Within ML-r2SCAN with HSE06's shift, a-(Ta₂O₅)₀.₅₅₉(Nb₂O₅)₀.₂₄₃(WO₃)₀.₁₉₈ (remark: a learned potential made the glass; this method failed a lab check) is found to have a predicted optical band gap (Tauc) of 4.2 eV.

a-(SiO₂)₀.₆₅₃(TiO₂)₀.₃₁₁(B₂O₃)₀.₀₃₆ was studied in ML-r2SCAN with HSE06's shift (remark: a learned potential made the glass; this method failed a lab check), where its predicted optical band gap (Tauc) equals 4.8 eV.

Within ML-r2SCAN with HSE06's shift, a-(TiO₂)₀.₅₂₆(ZrO₂)₀.₄₂₁(Ta₂O₅)₀.₀₅₃ (remark: a learned potential made the glass; this method failed a lab check) is found to have a predicted optical band gap (Tauc) of 4.2 eV.

amorphous 91HfO2-9GeO2 (mol%) was studied in ML-r2SCAN with HSE06's shift (remark: a learned potential made the glass; this method failed a lab check), where its predicted optical band gap (Tauc) equals 5.4 eV.

a-Si₀.₈₉B₀.₁₁O₀.₁₉N₁.₁₇ was studied in ML-r2SCAN with HSE06's shift (remark: a learned potential made the glass; this method failed a lab check), where its predicted optical band gap (Tauc) equals 4.5 eV.

Within ML-r2SCAN with HSE06's shift, amorphous Ba45Ge34B21 oxide (remark: a learned potential made the glass; this method failed a lab check) is found to have a predicted optical band gap (Tauc) of 4.9 eV.

a-Ag₃₀Ge₂₈Si₄₂ (at.%) was studied in ML-r2SCAN with HSE06's shift (remark: a learned potential made the glass; this method failed a lab check), where its predicted optical band gap (Tauc) equals 0.7 eV.

Within ML-r2SCAN with HSE06's shift, a-Fe₄₃As₂₇S₃₀ (at.%) (remark: a learned potential made the glass; this method failed a lab check) is found to have a predicted optical band gap (Tauc) of 2.0 eV.

amorphous Nb92Cu8 oxide was studied in ML-r2SCAN with HSE06's shift (remark: a learned potential made the glass; this method failed a lab check), where its predicted optical band gap (Tauc) equals 4.0 eV.

Within ML-r2SCAN with HSE06's shift, a-(Al₂O₃)₀.₄₉₁(B₂O₃)₀.₂₃₃(CaO)₀.₂₇₆ (remark: a learned potential made the glass; this method failed a lab check) is found to have a predicted optical band gap (Tauc) of 6.2 eV.

Within ML-r2SCAN with HSE06's shift, a-Zr₀.₇₉Si₀.₁₁B₀.₁O₁.₆₉₈N₀.₁₆₈ (remark: a learned potential made the glass; this method failed a lab check) is found to have a predicted optical band gap (Tauc) of 4.3 eV.

amorphous Y45Se55 was studied in ML-r2SCAN with HSE06's shift (remark: a learned potential made the glass; this method failed a lab check), where its predicted optical band gap (Tauc) equals 2.8 eV.

amorphous Sn7Se88Si5 was studied in ML-r2SCAN with HSE06's shift (remark: a learned potential made the glass; this method failed a lab check), where its predicted optical band gap (Tauc) equals 1.4 eV.

a-Al₀.₅₈Hf₀.₂₅Si₀.₁₇O₀.₆₈₄N₀.₆₈₄ was studied in ML-r2SCAN with HSE06's shift (remark: a learned potential made the glass; this method failed a lab check), where its predicted optical band gap (Tauc) equals 4.1 eV.

amorphous Al44Cr27Ti21Sr8 oxide was studied in ML-r2SCAN with HSE06's shift (remark: a learned potential made the glass; this method failed a lab check), where its predicted optical band gap (Tauc) equals 3.9 eV.

Within ML-r2SCAN with HSE06's shift, a-(La₂O₃)₀.₈₀₂(WO₃)₀.₁₉₈ (remark: a learned potential made the glass; this method failed a lab check) is found to have a predicted optical band gap (Tauc) of 4.4 eV.

Within ML-r2SCAN with HSE06's shift, amorphous Ti66Ba24Nb10 oxide (remark: a learned potential made the glass; this method failed a lab check) is found to have a predicted optical band gap (Tauc) of 4.3 eV.

a-Pb₆₄As₁₁Te₁₂Se₁₃ (at.%) was studied in ML-r2SCAN with HSE06's shift (remark: a learned potential made the glass; this method failed a lab check), where its predicted optical band gap (Tauc) equals 0.8 eV.

a-(La₂O₃)₀.₄₄(Al₂O₃)₀.₃₈(P₂O₅)₀.₁₈ was studied in ML-r2SCAN with HSE06's shift (remark: a learned potential made the glass; this method failed a lab check), where its predicted optical band gap (Tauc) equals 6.1 eV.

a-(MgO)₀.₄₃₄(B₂O₃)₀.₂₁(Ga₂O₃)₀.₁₈₉(SiO₂)₀.₁₆₈ was studied in ML-r2SCAN with HSE06's shift (remark: a learned potential made the glass; this method failed a lab check), where its predicted optical band gap (Tauc) equals 4.9 eV.

a-Ga₃Ge₉As₁₀S₇₈ (at.%) was studied in ML-r2SCAN with HSE06's shift (remark: a learned potential made the glass; this method failed a lab check), where its predicted optical band gap (Tauc) equals 2.3 eV.

Within ML-r2SCAN with HSE06's shift, a-Ge₄₈As₁₈Se₃₄ (at.%) (remark: a learned potential made the glass; this method failed a lab check) is found to have a predicted optical band gap (Tauc) of 0.6 eV.

amorphous Si83Zr12B5 oxynitride with 60% N was studied in ML-r2SCAN with HSE06's shift (remark: a learned potential made the glass; this method failed a lab check), where its predicted optical band gap (Tauc) equals 3.7 eV.

Within ML-r2SCAN with HSE06's shift, a-Si₀.₈Zr₀.₂O₁.₅₈₁N₀.₂₇₉ (remark: a learned potential made the glass; this method failed a lab check) is found to have a predicted optical band gap (Tauc) of 4.7 eV.

a-(ZrO₂)₀.₅₀₆(Al₂O₃)₀.₁₇₆(SiO₂)₀.₂₄₇(HfO₂)₀.₀₇₁ was studied in ML-r2SCAN with HSE06's shift (remark: a learned potential made the glass; this method failed a lab check), where its predicted optical band gap (Tauc) equals 5.5 eV.

Within ML-r2SCAN with HSE06's shift, a-Ga₈Ge₉Te₈₃ (at.%) (remark: a learned potential made the glass; this method failed a lab check) is found to have a predicted optical band gap (Tauc) of 0.6 eV.

a-(ZrO₂)₀.₇₂₆(La₂O₃)₀.₂₇₄ was studied in ML-r2SCAN with HSE06's shift (remark: a learned potential made the glass; this method failed a lab check), where its predicted optical band gap (Tauc) equals 5.2 eV.

a-Sr₂₇Te₂₁Se₅₂ (at.%) was studied in ML-r2SCAN with HSE06's shift (remark: a learned potential made the glass; this method failed a lab check), where its predicted optical band gap (Tauc) equals 1.4 eV.

a-(Al₂O₃)₀.₅₈₇(B₂O₃)₀.₃₃₇(SiO₂)₀.₀₇₇ was studied in ML-r2SCAN with HSE06's shift (remark: a learned potential made the glass; this method failed a lab check), where its predicted optical band gap (Tauc) equals 6.4 eV.

amorphous Ir53Si28Ca19 oxide was studied in ML-r2SCAN with HSE06's shift (remark: a learned potential made the glass; this method failed a lab check), where its predicted optical band gap (Tauc) equals 4.0 eV.

amorphous B83Zn17 oxide was studied in ML-r2SCAN with HSE06's shift (remark: a learned potential made the glass; this method failed a lab check), where its predicted optical band gap (Tauc) equals 6.1 eV.

a-Hf₀.₇₂Al₀.₂₈O₁.₀₂₉N₀.₅₅₄ was studied in ML-r2SCAN with HSE06's shift (remark: a learned potential made the glass; this method failed a lab check), where its predicted optical band gap (Tauc) equals 3.7 eV.